Estimates, from a fitted model

Each compound, then its ML-estimated band gap [electronvolts]
NaVAs2H2O9: 2.84
Al4SnS7 (Pc): 3.47
orthorhombic PNI (Pmmn, orthorhombic): 3.13
Sm1.95Gd0.05AgSbO6: 3.13
CaMg0.2Cu0.8Si4O10: 3.85
Na1.2Rb0.8C2O4: 4.10
Se2Mo3S7Br10: 1.67
RbGd2Ag0.05Cu0.95S4: 2.02
Na4Ta3BiTe3Se22: 1.14
KInO2: 3.81
CuInCs2Br6: 1.93
K2RuCl0.05Br5.95: 1.55
Cs3Sb1.93Bi0.07Cl9: 2.90
Ca0.4Cu0.6B2H12O10: 3.77
Ag0.93InZn0.07Se2: 1.31
MoTaCsO6: 3.25
Bi2Hg3Tl4As8S20: 1.66
MgSb: 0.73
AsBiCo: 0.08
Li1.001Ba0.998Ce0.001PO4: 7.45
Mn(NGeS)2: 2.85
InSb2S3.5O0.5Cl: 1.94
In1.57Na0.43Se2.1: 1.50
monoclinic Ga1.5Y0.5O3 (C2/m, monoclinic): 4.85